Estimated by a model fitted to DFT

At the ML-estimated r2SCAN+rVV10 level, cubic Ni3Ge (100) with a full-Heusler Co2MnGe (111) overlayer shows a W_sep of 4.8 J/m^2.